Calculated results with some random noise added

We ran approximate HSE on the complex formed by a vanadium substitutional on Si and F at an interstitial site in 4H-silicon carbide and found that its association energy ((vanadium_Si–F_i)′ formed from vanadium_Si^× + F_i′, positive if bound) is 0.7 eV.
When a vacancy on the oxygen site in baddeleyite-type HfO2 is calculated with approximate HSE06, the transition level above valence band (+2/+1) is 3.91 eV.
When La substituting for Zr and the Ca-on-Zr substitution on neighbouring sites in monoclinic ZrO2 is calculated with approximate HSE06 (remark: the host may rearrange around Ca_Zr–La_Zr(+2); the host may rearrange around Ca_Zr(0); the host may rearrange around La_Zr(+2)), the binding energy for Ca_Zr(0) + La_Zr(+2) → Ca_Zr–La_Zr(+2) is 0.46 eV.